Estimates for ideal, clean interfaces

compound	method	remark	work of separation per unit area [J m-2]
film of PtCoO2(01-12) on Ag3PS4(010)	ML-r²SCAN+rVV10	this method failed a lab check: work of separation	0.9
R-3m HgIn(01-12) on Pm-3m YbHg(100)	ML-r²SCAN+rVV10	-	2.1
film of MgPd(100) on CoGe2(201)	ML-r²SCAN+rVV10	-	2.7
F-43m GaP(110) on Pnnm RuAs2(010)	ML-r²SCAN+rVV10	-	1.7
film of ZrSiS(001) on HfO2(001) [Pbca]	ML-r²SCAN+rVV10	this method failed a lab check: work of separation	1.2
I4/mcm Ta2B(001) on P63/mmc WSe2(0001)	ML-r²SCAN+rVV10	this method failed a lab check: work of separation	1.2
film of BiFeO3(11-20) on Ga2Se3(010)	ML-r²SCAN+rVV10	-	1.2
film of TaAs2(20-1) on Pt5Se4(001)	ML-r²SCAN+rVV10	-	1.4